Values estimated by a neural network for possibly hypothetical materials (not simulated directly):

[ML-r²SCAN shifted to the HSE06 gap] cadmium aluminum protactinium oxide (Cd2AlPaO6) (P21/c, no. 14): photon energy at which the direct absorption coefficient reaches 10 μm⁻¹ = 5.10 eV
[ML-r²SCAN shifted to the HSE06 gap] FrLiHgS2 (I-4m2): photon energy at which the direct absorption coefficient reaches 10 μm⁻¹ = 3.07 eV